Machine-learning estimates, not calculations

At the estimated r2SCAN+rVV10 level, a Pnma Pt<sub>3</sub>Ge<sub>2</sub>(101)/Fd-3m LaNi<sub>2</sub>(100) junction shows a work per unit area to separate the interface into two free surfaces of 2.84 J/m².
At the estimated r2SCAN+rVV10 level, an I-42d AgGaS<sub>2</sub>(110)/I4/mmm Ba<sub>2</sub>HfS<sub>4</sub>(110) junction shows a work per unit area to separate the interface into two free surfaces of 0.53 J/m².
According to estimated r2SCAN+rVV10, a Pnma LaAsTe(101)/Pnma YF<sub>3</sub>(010) junction has a work per unit area to separate the interface into two free surfaces of 0.43 J/m².
At the estimated r2SCAN+rVV10 level, an I4/mmm In(110)/I4<sub>1</sub>22 CdAs<sub>2</sub>(100) junction (remark: this method failed a lab check: work of separation) shows a work per unit area to separate the interface into two free surfaces of 0.95 J/m².